Estimated by a model fitted to DFT

formula  space group  case  method  result
4H-SiC  P63mc  S on Si's site next to Sr on C's site  ML-HSE06  binding energy (positive if they attract) (Fermi level at the conduction band's bottom) 2.03 eV
monoclinic HfO2  P21/c  one Mg atom in place of a host Hf atom paired with one Te atom in place of a host O atom at nearest-neighbour distance  surrogate HSE06  binding energy for E_F pinned at mid-gap 1.14 eV
silicon  -  complex of antimony replacing a silicon atom and a Cu_i interstitial  estimated HSE06  Fermi-level-dependent binding energy at the valence band's top -0.4 eV
hexagonal GaN  -  Sr replacing a Ga atom paired with interstitial Ga  estimated HSE06  binding energy evaluated at mid-gap 2.83 eV
zinc-blende BAs  -  Li substituting for B adjacent to one La atom in place of a host B atom  estimated HSE06  binding energy (attraction positive) for La_B(0) + Li_B(0) → La_B–Li_B(0) 0.82 eV
wurtzite AlN  P63mc  complex of gallium in place of one aluminum atom and interstitial potassium  ML-HSE06  complex binding energy with E_F at mid-gap 0.1 eV
InGaZnO4  P2/m  Be_Ga substitution paired with Cd substituting for Zn, an ordered alloy  surrogate HSE06  complex binding energy with E_F at mid-gap 0.12 eV
anatase TiO2  I41/amd  Y occupying one Ti site paired with one Si atom in place of a host Ti atom at nearest-neighbour distance  surrogate HSE06  charge-conserving binding energy for Si_Ti(0) + Y_Ti(-1) → Si_Ti–Y_Ti(-1) 0.16 eV